formula & space group & system & functional & WF [eV] \\
\hline
SrFeAlTiN$_{2}$ & P2$_{1}$/m & (100) slab & ML-PBEsol & 3.21 \\